These calculated values have been blurred a little, so none is exact.

Evaluating the E_m (3D) for H diffusing interstitially in cubic yttrium oxide (Y2O3) (Ia-3, #206, bixbyite, q = +1) with approximate HSE06 gives about 0.87 eV.
Going by approximate HSE06, the (1+/2+) charge transition level above the VBM for a S substitutional on N neighboring a N interstitial in hexagonal GaN (remark: the host may rearrange around S_N–N_i(+2)) should be about 0.9 eV.
The predicted minimum computed energy of the pair at 4.37 Å relative to the pair at its shortest separation (total charge 0) for a Zn substitutional on Al neighboring a Zr substitutional on Al in wurtzite AlN (P63mc, #186), using approximate r²SCAN, is 0.3 eV.
What does approximate HSE06 give for the solute energy relative to the main interface site (substituted for Ga, second atomic layer on the In0.5Ga0.5As side) of substitutional Mg on the Ga or In site at the In0.5Ga0.5As/InP(001) heterointerface (2D concentration of 1.43×10¹⁴ atoms per cm²)? -0.04 eV.
We consider Na_i at the Si0.5Ge0.5/Si(001) heterointerface (2D concentration of 1.69×10¹⁴ atoms per cm²) (remark: the alloy is an ordered stand-in), for which the approximate HSE06 interfacial segregation energy relative to bulk Si0.5Ge0.5 is about 0.1 eV.
The E_v(bottom layer) - E_v(top layer) for HfS2 on CdPSe3 (remark: this method failed a lab check: barrier for holes), according to approximate r2SCAN+rVV10 with HSE06 band edges, is about 0.3 eV.
Note that the approximate r2SCAN+rVV10 with HSE06 band edges E_c(top layer) - E_c(bottom layer) for a bilayer with MgAl2Se4 on top of WSi2N4 is about -0.42 eV.
